# Learned estimates of DFT results for known or invented materials

Within ML-r²SCAN+rVV10, the NiAl(110)–zabuyelite-type Li₂CO₃(001) interface (remark: this method failed a lab check) is found to have a work of separation W_sep of 0.35 J/m2. a TaP(101) [I4₁md]/BaZnO₂(101̄0) [P3₁21] stack was studied in ML-r²SCAN+rVV10 with HSE06 band edges (remark: this method failed a lab check), where its barrier height ΦBn equals 0.90 eV. Within ML-r²SCAN+rVV10, a-Hf₂₅.₁Al₁₄.₇O₃₆.₁N₂₄.₁ (remark: a learned potential made the glass) is found to have a formation energy E_f of -2.71 eV atom⁻¹. Within ML-r²SCAN+rVV10, a-Al₂₆.₄P₉.₇O₆₃.₉ (remark: a learned potential made the glass) is found to have an elastic modulus of 109 GPa. Within ML-DFT-HSE06, an As_{Se} center in LaSe₂ (space group P2₁/c) (remark: further charges may be stable) is found to have a trap level Et − Ev (+/0) of 0.01 eV. Si0.65625Ge0.34375/GaAs0.125P0.875 on Ge(001) was studied in ML-HSE06 with spin–orbit coupling (remark: this method failed a lab check), where its conduction band discontinuity ΔEc (positive if higher in GaAs₀.₁₂₅P₀.₈₇₅) equals 0.41 eV. Within ML-DFT-r2SCAN, Zn₃BN₃ (space group P6₃/m) is found to have an electron effective mass m* of 0.260 m0. A V_{Br}⁰ center in TaTi₄ZrBr₈ (space group Amm2) (Br-rich) was studied in ML-DFT-r2SCAN, where its formation energy equals 3.44 eV. Within ML-DFT-r2SCAN, a-Zn₂₀.₉Si₁₁.₁Bi₇.₇Mg₃O₅₇.₄ (remark: a learned potential made the glass) is found to have a static dielectric constant ε0 of 12.4. A (0 1 0)-oriented surface of RhMoTi₃ (space group Cmcm) was studied in ML-DFT-PBEsol, where its electron work function equals 3.78 eV. Within ML-DFT-r2SCAN, largely disordered RuMo on amorphous Al2O3 with 4.5 O/nm² between them (remark: a learned potential made the glass) is found to have an unrelaxed work of separation of 2.19 J/m2. Within ML-r²SCAN+rVV10, amorphous Ge24Sb17Se59 (remark: a learned potential made the glass) is found to have a formation energy E_f of -0.18 eV atom⁻¹. Within ML-DFT-r2SCAN, the (001) surface of RbMgNb2VO9 (space group P-1) (from the bulk band edges) is found to have an E_vac − E_VBM of 5.99 eV. A V_{Ca} center in CaSiAs₂ (space group I4̄2d) (in the growth that favours it most) was studied in ML-r²SCAN with HSE06 band edges (remark: further charges may be stable), where its defect formation enthalpy with the Fermi energy at midgap equals 0.17 eV. Within an ML model of an optimally tuned hybrid with spin-orbit coupling, PuScRb₂Se₄ (space group P1) is found to have an estimated band gap of 2.52 eV. Within ML-r²SCANh, ordered CdSiAs₁.₅P₀.₅ (space group C2) is found to have a static εr of 12.3.